# Estimates from a network trained on simulations for possibly hypothetical materials

Hf2Cu–N-terminated diamond (100) interface; ML-r²SCAN with HSE06 band edges (remark: this method failed a lab check); φBn 3.53 eV
ScSn2 on GaN(000-1); ML-r²SCAN with HSE06 band edges (remark: this method failed a lab check); φBn 0.44 eV
pentavanadium trisilicide–N-terminated diamond (100) interface; ML-r²SCAN with HSE06 band edges (remark: this method failed a lab check); φBn 3.30 eV
Sb on AlGaN2(0001); ML-r²SCAN with HSE06 band edges (remark: this method failed a lab check); φBn 1.30 eV
Pt5Ga3–c-BN (110) interface; ML-r²SCAN with HSE06 band edges (remark: this method failed a lab check); φBn 2.72 eV
La2Ni3–aluminum nitride (0001) interface; ML-r²SCAN with HSE06 band edges (remark: this method failed a lab check); φBn 2.62 eV
titanium trialuminide–AlGaN2 (0001) interface; ML-r²SCAN with HSE06 band edges (remark: this method failed a lab check); φBn 1.18 eV
Yb3Ge5–aluminum nitride (10-10) interface; ML-r²SCAN with HSE06 band edges (remark: this method failed a lab check); φBn 2.52 eV
erbium bismuthide–Cd2SeTe (001) interface; ML-r²SCAN with HSE06 band edges (remark: this method failed a lab check; 4f levels left out); φBn -0.17 eV
VRh–germanium (110) interface; ML-r²SCAN with HSE06 band edges (remark: this method failed a lab check); φBn 0.59 eV
ruthenium aluminide–silicon (100) interface; ML-r²SCAN with HSE06 band edges (remark: this method failed a lab check); φBn 0.63 eV
tantalum hemicarbide–germanium (100) interface; ML-r²SCAN with HSE06 band edges (remark: this method failed a lab check); φBn 0.49 eV
dinickel silicide–3C-SiC (100) interface; ML-r²SCAN with HSE06 band edges (remark: this method failed a lab check); φBn 0.59 eV
niobium carbide–c-BN (001) interface; ML-r²SCAN with HSE06 band edges (remark: this method failed a lab check); φBn 2.82 eV
BeAu–SiGe (100) interface; ML-r²SCAN with HSE06 band edges (remark: this method failed a lab check); φBn 0.81 eV
lanthanum dihydride–zinc sulfide (001) interface; ML-r²SCAN with HSE06 band edges (remark: this method failed a lab check); φBn 0.62 eV